Surrogate-model predictions

Within ML-predicted r2SCAN+rVV10, CrB$_4$(001) [Pnnm] on TeO$_3$(01$\bar{1}$2) [R$\bar{3}$c] (remark: this method failed a lab check: work of separation) is found to have a work of separation W$_{sep}$ of 4.09 J m⁻².
Within ML-predicted r2SCAN+rVV10, ZrIr$_3$(100) [Pm$\bar{3}$m] on CdTe(110) [F$\bar{4}$3m] (remark: this method failed a lab check: work of separation) is found to have a work of separation W$_{sep}$ of 2.24 J m⁻².
Within ML-predicted r2SCAN+rVV10, Hf(0001)/VC(001) (rock salt structure) (remark: this method has passed no lab check, and failed one on pairs that react) is found to have a work of separation W$_{sep}$ of 4.25 J m⁻².
Within ML-predicted r2SCAN+rVV10, Fm-3m HoTe(100) on Pm-3m Ni3Si(100) is found to have a work of separation W$_{sep}$ of 2.59 J m⁻².
GdSb(100) [Fm$\bar{3}$m] on NdGa$_2$(10$\bar{1}$1) [P6/mmm] was studied in ML-predicted r2SCAN+rVV10, where its work of separation W$_{sep}$ equals 1.51 J m⁻².
Within ML-predicted r2SCAN+rVV10, I41/amd WB(001) on P63/mmc Tm(10-11) is found to have a work of separation W$_{sep}$ of 3.79 J m⁻².
Within ML-predicted r2SCAN+rVV10, P4/mmm MnIr(110) on Fm-3m Ag(110) is found to have a work of separation W$_{sep}$ of 2.9 J m⁻².
Fm-3m Rh2P(111) on Pnma NiSi(011) was studied in ML-predicted r2SCAN+rVV10, where its work of separation W$_{sep}$ equals 2.91 J m⁻².
GeO$_2$(10$\bar{1}$1) [P3$_1$21] on RbBr(100) [Fm$\bar{3}$m] was studied in ML-predicted r2SCAN+rVV10, where its work of separation W$_{sep}$ equals 0.54 J m⁻².
PbCl$_2$(001) [Pnma] on Ga$_2$O$_3$(0001) [R$\bar{3}$c] was studied in ML-predicted r2SCAN+rVV10, where its work of separation W$_{sep}$ equals 0.73 J m⁻².
Within ML-predicted r2SCAN+rVV10, I41/amd MoB(001) on Pm-3m Rb3AuO(110) (remark: this method failed a lab check: work of separation) is found to have a work of separation W$_{sep}$ of 0.55 J m⁻².
Within ML-predicted r2SCAN+rVV10, Pnma IrSi(101) on Pnma PtGe(101) is found to have a work of separation W$_{sep}$ of 2.8 J m⁻².
Ti$_8$C$_5$(01$\bar{1}$2) [R$\bar{3}$m] on NdCd(100) [Pm$\bar{3}$m] was studied in ML-predicted r2SCAN+rVV10, where its work of separation W$_{sep}$ equals 2.19 J m⁻².
LiCoO2(0001) with a Ni2Si(001) overlayer was studied in ML-predicted r2SCAN+rVV10 (remark: this method failed a lab check: work of separation), where its work of separation W$_{sep}$ equals 1.53 J m⁻².
Within ML-predicted r2SCAN+rVV10, PdGa(100) [P2$_1$3] on V$_3$Si(100) [Pm$\bar{3}$n] is found to have a work of separation W$_{sep}$ of 3.89 J m⁻².
P63/mmc Nb4AlC3(0001) on I4/mmm In(110) was studied in ML-predicted r2SCAN+rVV10, where its work of separation W$_{sep}$ equals 2.91 J m⁻².